the a-Al$_{2}$O$_{3}$–crystalline Zn$_{3}$AlN$_{4}$ interface, interfacial oxygen 2 nm⁻² was studied in ML-r²SCAN (remark: a learned potential made the glass; this method failed a lab check), where its effective work function equals 4.2 eV.

the a-HfO$_{2}$–crystalline SiC interface was studied in ML-r²SCAN (remark: a learned potential made the glass; this method failed a lab check), where its effective work function equals 3.9 eV.